{"compound": "As₃Bi₂Mo₃NaSc₄Sn", "space_group": "P4mm", "method": "ML-r2SCAN+rVV10", "formation energy [eV per atom]": -0.70}
{"compound": "LaGa3Pd8", "space_group": "R3m", "method": "ML-r²SCAN", "formation energy [eV per atom]": -0.59}
{"compound": "AgGeS₇Y₃", "space_group": "P6₃", "method": "ML-r2SCANh", "formation energy [eV per atom]": -1.67}
{"compound": "GaNb₃O₉RhSc", "space_group": "P1", "method": "ML-r²SCAN", "formation energy [eV per atom]": -2.56}